Surrogate-model predictions

orthorhombic Sr₃GeO(100) on top of cubic CdS(110) by ML-estimated r2SCAN+rVV10 → W_sep 1.62 J/m^2
tetragonal Nb₃B₂(111) on top of cubic HfB₁₂(111) by ML-estimated r2SCAN+rVV10 → W_sep 5.71 J/m^2
Pm-3m YPt3(100) on P6/mmm TiB2(10-12) by ML-estimated r2SCAN+rVV10 → W_sep 4.59 J/m^2
hexagonal MoTe₂(0001) on top of tetragonal LiOH(001) by ML-estimated r2SCAN+rVV10 → W_sep 0.17 J/m^2
CaCu5-type YCo₅(0001) on top of orthorhombic Cu₂GeTe₃(101) by ML-estimated r2SCAN+rVV10 → W_sep 2.45 J/m^2
M-LiTa₃O₈(110) on top of orthorhombic ScAlO₃(100) by ML-estimated r2SCAN+rVV10 → W_sep 1.74 J/m^2
cubic ScPt(110) on top of tetragonal Ta₂Ni(211) by ML-estimated r2SCAN+rVV10 → W_sep 3.62 J/m^2
orthorhombic MgGeN₂(010) on top of orthorhombic ZnGeN₂(010) by ML-estimated r2SCAN+rVV10 → W_sep 4.33 J/m^2
hexagonal Tc(0001) on top of cubic PdCu₃(100) by ML-estimated r2SCAN+rVV10 → W_sep 4.03 J/m^2
R-3m KPrO2(10-14) on Pnma Ba3GeO(010) by ML-estimated r2SCAN+rVV10 → W_sep 0.69 J/m^2
Pt(001) on Li3PO4(010) (lithiophosphate structure) by ML-estimated r2SCAN+rVV10 (remark: this method failed a lab check: a work of adhesion's change between two substrates) → W_sep 0.76 J/m^2
orthorhombic MgB₄(001) on top of GaSe(0001) (P6₃/mmc) by ML-estimated r2SCAN+rVV10 → W_sep 0.33 J/m^2
tetragonal Ca₄As₂O(001) on top of rhombohedral Th₃N₄(0001) by ML-estimated r2SCAN+rVV10 → W_sep 0.93 J/m^2
cubic V₃Ge(100) on top of AlB2-type YSi₂(112̄0) by ML-estimated r2SCAN+rVV10 → W_sep 3.02 J/m^2
P6/mmm LaGa2(10-12) on I4/mmm NbPd3(001) by ML-estimated r2SCAN+rVV10 → W_sep 2.94 J/m^2
hexagonal LiPd(0001) on top of cementite-type Cr₃C(010) by ML-estimated r2SCAN+rVV10 → W_sep 4.27 J/m^2
P-6m2 WC(10-10) on F-43m CdSe(110) by ML-estimated r2SCAN+rVV10 (remark: this method failed a lab check: work of separation) → W_sep 0.88 J/m^2
orthorhombic PtGe(011) on top of hexagonal Ho(101̄0) by ML-estimated r2SCAN+rVV10 → W_sep 3.72 J/m^2
monoclinic ZrTe₃(101̄) on top of L10 MnPt(110) by ML-estimated r2SCAN+rVV10 → W_sep 1.73 J/m^2
bcc Ta(110) on top of trirutile MgTa₂O₆(101) by ML-estimated r2SCAN+rVV10 (remark: this method failed a lab check: work of separation) → W_sep 2.23 J/m^2
TiSi2-type RuAl₂(101) on top of rhombohedral CaCO₃(101̄4) by ML-estimated r2SCAN+rVV10 → W_sep 0.85 J/m^2
Fm-3m ScSb(100) on Pmmn TaNi3(001) by ML-estimated r2SCAN+rVV10 → W_sep 2.51 J/m^2
TaN(101̄0) (P6̄2m) on top of C40 NbGe₂(0001) by ML-estimated r2SCAN+rVV10 → W_sep 3.74 J/m^2
rhombohedral Sb(0001) on top of hexagonal BaNiO₃(101̄0) by ML-estimated r2SCAN+rVV10 (remark: this method failed a lab check: work of separation) → W_sep 0.31 J/m^2
Ti(0001)/WO₂(100) (tugarinovite type) by ML-estimated r2SCAN+rVV10 (remark: this method has passed no lab check, and failed one on pairs that react) → W_sep 3.79 J/m^2
tetragonal Ti₅Si₄(101) on top of cubic RbBr(100) by ML-estimated r2SCAN+rVV10 (remark: this method failed a lab check: work of separation) → W_sep 0.56 J/m^2
413 MAX phase AlTi₄N₃(0001) on top of tetragonal FePt(001) by ML-estimated r2SCAN+rVV10 → W_sep 5.42 J/m^2
rhombohedral Sb(011̄5) on top of fcc Cu(111) by ML-estimated r2SCAN+rVV10 → W_sep 1.54 J/m^2
MAX-phase V₂GaC(0001) on top of cubic V₃Sn(100) by ML-estimated r2SCAN+rVV10 → W_sep 4.64 J/m^2
cubic LaP(100) on top of δ-UO₃(100) by ML-estimated r2SCAN+rVV10 → W_sep 1.51 J/m^2
α-Ti₃AlC₂(0001) on top of orthorhombic AlGaN₂(010) [wurtzite (10-10)] by ML-estimated r2SCAN+rVV10 (remark: this method failed a lab check: work of separation) → W_sep 4.06 J/m^2
Pm-3m ScPd3(111) on Fm-3m NiSi2(110) by ML-estimated r2SCAN+rVV10 → W_sep 3.23 J/m^2